{"formula": "triclinic Li2RuI6", "sg": "P-1, triclinic", "xc": "ML-r2SCAN+rVV10", "estimated bandgap energy [eV]": 0.3}
{"formula": "rhombohedral PAs", "sg": "R3m, rhombohedral", "xc": "ML-LDA", "rigidity modulus [GPa]": 37}
{"formula": "ScAu/ZnO(0001)", "xc": "ML-r2SCAN", "specific interfacial energy [J/m^2]": -4.1}
{"formula": "amorphous Co72B10Si13P5", "xc": "ML-r2SCAN", "remark": "a learned potential made the glass; the modulus is about 15% above a fully relaxed glass's", "Young's modulus (Y) [GPa]": 175}
{"formula": "monoclinic La4PtTe2S", "sg": "P2/m, monoclinic", "xc": "ML-r2SCAN+rVV10", "plasma frequency ωp [eV]": 2.2}
{"formula": "melt-quenched amorphous Y0.54Si0.42Ti0.04Ox", "xc": "ML-r2SCAN", "remark": "a learned potential made the glass", "estimated bandgap energy with band tails included [eV]": 3.9}
{"formula": "CsKNa2Te2", "sg": "P4mm", "xc": "ML-G0W0 with spin-orbit coupling", "estimated bandgap energy [eV]": 3.6}
{"formula": "KLiZnGeP4", "sg": "I-4", "case": "(110) surface, from the bulk band edges", "xc": "ML-r2SCAN", "E_vac − E_VBM [eV]": 4.2}